Rough figures, taken from calculations and perturbed at random

Q: What does approximate DFT-HSE06 give for the S_O–Y_Hf complex in monoclinic HfO₂ (remark: a level of S_O–Y_Hf may be missing)?
A: The binding energy Eb (S_O[2+] + Y_Hf[-] → (S_O-Y_Hf)[+], > 0 is attractive) is 1.16 eV.

Q: What does approximate DFT-HSE06 give for the C_P–V_P complex in zincblende InP in F4̄3m (remark: at or just beyond a band edge in HSE06)?
A: The transition level ε(0/2-) measured from the VBM is 1.18 eV.

Q: What does approximate DFT-HSE06 give for the V_O–V_O complex in corundum (Al₂O₃)?
A: The transition level ε(-/2-) measured from the VBM is 7.47 eV.

Q: What does approximate DFT-HSE06 give for the Ge_In–Zn_In complex in bixbyite In₂O₃?
A: The transition level ε(+/0) measured from the VBM is 0.67 eV.

Task: estimate the approximate DFT-r2SCAN result for diffusion of O-site S via O vacancies in rhombohedral LaAlO₃ in R3̄c (2+ charge state).
Answer: three-dimensional migration energy 1 eV

Q: What does approximate DFT-r2SCAN give for Au hopping between interstitial positions in 3C-SiC in F4̄3m (1+ charge state)?
A: The three-dimensional migration energy is 2.08 eV.

Task: estimate the approximate DFT-HSE06 result for the W_Hf–Y_Zr complex in HfZrO₄ (hafnium zirconium oxide) in Pc (atomically ordered alloy).
Answer: transition level ε(+/0) measured from the VBM 2.7 eV

Q: What does approximate DFT-HSE06 give for S on P's site next to Zn on Ga's site in zinc-blende GaP in F-43m?
A: The binding energy Eb (EF at midgap, > 0 is attractive) is 0.55 eV.

Q: What does approximate DFT-HSE06 give for Al on Si's site next to a vacancy of N in Si2N2O in Cmc21 (remark: Al_Si–v_N can rearrange into a lower defect; v_N can rearrange into a lower defect)?
A: The binding energy Eb (Al_Si[-] + V_N[+] → (Al_Si-V_N)[0], > 0 is attractive) is 1.57 eV.

Task: estimate the approximate DFT-HSE06 result for the P_C–S_C complex in diamond (C) (remark: P_C–S_C(+3) may not be converged).
Answer: binding energy Eb (EF at the VBM, > 0 is attractive) -3.28 eV

Task: estimate the approximate DFT-HSE06 result for the B_Mg–Ga_Mg complex in periclase (MgO).
Answer: binding energy Eb (B_Mg[+] + Ga_Mg[+] → (B_Mg-Ga_Mg)[2+], > 0 is attractive) -0.14 eV

Task: estimate the approximate DFT-HSE06 result for diffusion of Al-site Ti via Al vacancies in zincblende AlAs in F4̄3m (2- charge state).
Answer: three-dimensional migration energy 1.5 eV

Q: What does approximate DFT-HSE06 give for N on O's site next to Si on Ga's site in beta-Ga2O3 in C2/m?
A: The binding energy Eb (EF at the CBM, > 0 is attractive) is 0.66 eV.

Q: What does approximate DFT-HSE06 give for B on Al's site next to a vacancy of Al in wurtzite AlN in P63mc (remark: B_Al–v_Al can rearrange into a lower defect)?
A: The transition level ε(0/-) measured down from the CBM is 3.38 eV.

Q: What does approximate DFT-HSE06 give for the Sb_Si–Fᵢ complex in c-Si?
A: The binding energy Eb (EF at the VBM, > 0 is attractive) is -0.18 eV.

Task: estimate the approximate DFT-HSE06 result for As migration by the interstitial mechanism in BN in P63/mmc (hexagonal, charge +1, unpaired electrons: 2).
Answer: migration energy barrier Em parallel to the (0 0 1) plane 0.1 eV

Task: estimate the approximate DFT-r2SCAN result for diffusion of Ni-site Cu via Ni vacancies in fluorite-type NiSi₂ in Fm3̄m (remark: In r2SCAN the search met a form with two or more host atoms on other elements' sites, 2.9 eV under the path's top).
Answer: three-dimensional migration energy 3.14 eV

Task: estimate the approximate DFT-HSE06 result for Al on Si's site next to C on Si's site in beta-Si3N4 in P63/m.
Answer: binding energy Eb (Al_Si[-] + C_Si[-] → (Al_Si-C_Si)[2-], > 0 is attractive) -0.26 eV

Q: What does approximate DFT-HSE06 give for the P_Si–V_Si complex in zincblende SiGe (atomically ordered alloy) (remark: P_Si–v_Si(-1) can rearrange into a lower defect; P_Si–v_Si can rearrange into a lower defect; P_Si(+1) can rearrange into a lower defect)?
A: The binding energy Eb (P_Si[+] + V_Si[2-] → (P_Si-V_Si)[-], > 0 is attractive) is 1.05 eV.

Q: What does approximate DFT-HSE06 give for the Be_B–V_As complex in c-BAs (remark: Be_B–v_As(-1) can rearrange into a lower defect; Be_B–v_As can rearrange into a lower defect; v_As(-1) can rearrange into a lower defect)?
A: The binding energy Eb (EF at the CBM, > 0 is attractive) is 0.79 eV.

Task: estimate the approximate DFT-HSE06 result for the Al_Zr–V_O complex in monoclinic ZrO₂ in P2₁/c.
Answer: binding energy Eb (Al_Zr[-] + V_O[0] → (Al_Zr-V_O)[-], > 0 is attractive) 0.46 eV

Q: What does approximate DFT-r2SCAN give for Pd hopping between interstitial positions in zircon-type HfSiO₄ in I4₁/amd (neutral charge state)?
A: The E_mig along [0 0 1] is 0.06 eV.

Task: estimate the approximate DFT-r2SCAN result for diffusion of O-site C via O vacancies in α-quartz SiO₂ in P3₂21 (2- charge state) (remark: The r2SCAN search in the smaller supercell gave a path whose top lies 0.4 eV above this path's highest saddle in that same cell; In r2SCAN a form with the empty site further from the guest, or the host further rearranged, lies up to 0.8 eV below the lowest compact form; The r2SCAN search in 72 sites also met a path whose top is at only about 4.2 eV; The lowest form's or the saddle's largest moves, in the smaller cell and then in HSE06, add up to over 0.8 Å, so HSE06's value is less sure).
Answer: E_mig along [0 0 1] 4.68 eV

Q: What does approximate DFT-HSE06 give for Cu on Ga's site next to a vacancy of As in zinc-blende GaAs in F-43m (remark: the host may rearrange around Cu_Ga–v_As(-3); v_As can rearrange into a lower defect)?
A: The binding energy Eb (Cu_Ga[2-] + V_As[-] → (Cu_Ga-V_As)[3-], > 0 is attractive) is -0.05 eV.